Estimates, from a fitted model

# ML-estimated formation enthalpy [eV/atom]; ML-estimated Knoop hardness [GPa]
YbMn2: -0.10 3.7
GeH3IO3: -1.15 1.6
Pd2Sn [I4/mmm, no. 139]: -0.59 2.9
Nd2W2O7: -2.86 10
Cs2Pd0.92Cu0.08 [P6_3/mmc, no. 194]: -0.10 0.62
Na2SnH6: -0.02 1.4
NdNiPO: -2.08 5.8
V2Ca3Al6Cd3O20: -2.89 6.9
NaFe(TeSe4)2: -0.24 1.3
Cu3O4 [I4_1/amd, no. 141]: -0.58 5.1
Rb3BaH5: -0.38 1.2
Mg0.3Cd0.7Te: -0.66 0.9
CaBi: -0.88 1.2
In5Sn3: -0.04 0.62
Al7Ga2Fe3O18: -2.79 14
YbZn3: -0.33 3.1
NiWS4: -0.56 4.6
AuO2: 0.06 5.0
Na2TiGe4H4O13 [P42_12, no. 90]: -1.89 4.8
TeCu5: -0.04 2.4
Ti2FeO: -1.44 7.2
GeBi4S7: -0.34 1.3
Cs2CaF4: -3.50 0.9
Mg2C [Fm-3m, no. 225]: -0.06 8
Be3As2: -0.28 6.0
MgS13: -0.21 1.1
Te0.04RuSe1.96: -0.57 11
Cs3VO4: -2.33 1.7
GdSiO4: -3.48 9
Br4Zr: -1.58 0.73
Cs2F3: -2.53 0.9
OsF4: -1.68 3.5